# Predictions of a model fitted to DFT for real and hypothetical materials

Cu2Ge3Te4Ru6W4 (Fm-3m) by ML-DFT (r2SCAN) (remark: without LO-TO splitting) -> top zone-centre optical mode 279 cm-1
F solute in Pt at 450 K by ML-DFT (r2SCAN) -> intergranular segregation free energy -0.68 eV
AlInAs2(112) [zincblende (110)]/Nb2O5(100) by ML-r2SCAN+rVV10 (remark: this method failed a lab check) -> interfacial work of separation 0.64 J m-2
HfMgAl5 (P1) by ML-DFT (r2SCAN) -> predicted band gap 0.00 eV
ZnSe/Zn0.4375Mg0.5625S0.6875Te0.3125 heterostructure on a (001) InP substrate by ML-HSE06 + SOC (remark: this method failed a lab check) -> VBO (first layer − the second layer) 0.04 eV
HgTe4 (mercury telluride) (P3_121) by ML-r2SCAN+rVV10 -> average electron effective mass 0.240 m_e
PtSi on GaN(0001) by ML-DFT (r2SCAN) -> interfacial energy 1.01 J m-2
Pd(SO4)2 (C2/m), S vacancy (V_S) by ML-r2SCAN with HSE06 band edges (remark: further charges may be stable) -> ε(+/0) − Ev 1.05 eV